Predictions of a model fitted to DFT for real and hypothetical materials:

Within ML-r2SCAN meta-GGA, the NaCuVO₄ (100) surface in Pnma (from the bulk band edges) is found to have an ionization energy of 5.49 eV.